Estimated by a model fitted to DFT

Vacancy-mediated chromium diffusion on the carbon sublattice in 4H-SiC (-1 charge state) was studied in estimated HSE06 hybrid DFT, where its migration barrier equals 4.33 eV.